Rough figures, taken from calculations and perturbed at random

Compound	Symmetry	Case	Functional	Remark	Result
4H-SiC	-	N on C's site next to Ti on Si's site	approximate HSE06	-	binding energy associated with N_C(+1) + Ti_Si(-1) → N_C–Ti_Si(0) 1.43 eV
In2O3	Ia-3	Fe hopping via vacancies, bixbyite, on In's site, paired with a vacancy of In, charge -3, unpaired electrons: 5	approximate HSE06	-	migration energy (in all three dimensions) 2.12 eV
β-Ga2O3	-	nearest-neighbour pair of the Sn_Ga substitutional defect and a single Hf atom replacing Ga	approximate HSE06	-	binding energy of the +2 complex -0.96 eV
C-type Sc2O3	-	Si on the Sc sublattice directly beside a single H interstitial	approximate HSE06	-	charge-neutral pair binding energy 3.77 eV
HfZrO4	Pc	nearest-neighbor pair of Ti substituting for Hf and a N atom occupying an O site, an ordered alloy	approximate HSE06	-	transition level above valence band (-2/-3) 5.66 eV
C	Fd-3m	As-on-C substitution immediately neighbouring one S atom in place of a host C atom	approximate HSE06	As_C–S_C(-1) has rearranged away from the named sites; the host may rearrange around As_C–S_C(-1)	charge-conserving binding energy for As_C(0) + S_C(-1) → As_C–S_C(-1) 4.56 eV
InGaZnO4	P2/m	Li on Zn's site next to W on In's site, an ordered alloy	approximate HSE06	W_In(+3) may not be converged	energy released by the reaction Li_Zn(-1) + W_In(+3) → Li_Zn–W_In(+2) 1.28 eV
zircon, ZrSiO4	-	P substituting for Si next to P replacing a Si atom	approximate HSE06	some electrons of P_Si–P_Si(-4) may be the host's own; P_Si–P_Si(-4) may not be converged; some electrons of P_Si(-3) may be the host's own	binding energy (positive if they attract) (P_Si(-3) + P_Si(-1) → P_Si–P_Si(-4)) -0.21 eV